## rhombohedral Mg4ScHf3N8 in R-3m
ML-GGA-PBEsol results
modulus of rigidity (G): 125 GPa

## cubic RhZn2 in Fm-3m
ML-PBEsol + spin-orbit coupling results
resistivity ρ at 300 K: 9.1 uOhm cm

## rhombohedral CaMg3Br8 in R-3m
ML-r2SCAN+rVV10 results
mh*: 1.71 m_0

## amorphous Ge22Se60Te18
ML-r2SCAN with HSE06's shift results
remark: a learned potential made the glass; this method failed a lab check
estimated optical band gap Eg from the Tauc plot: 1.35 eV

## CaS(100)/trigonal SiO2(10-10) stack
ML-r2SCAN+rVV10 with HSE06 band edges results
valence band discontinuity ΔEv (positive if higher in CaS): 2.42 eV

## (210) monoclinic BeFeAl2SiN5 surface in P21
ML-r²SCAN results
surface energy per unit area: 2.19 J/m^2

## Fe6WGa2 in P-62m
ML-r²SCAN results
ħω_p: 3.46 eV

## orthorhombic Ga5P3Se3 in Pmm2, Si substituting for Ga (SiGa)
ML-DD-RSH-CAM results
remark: further charges may be stable
donor level (+1/0) above Ev: 1.68 eV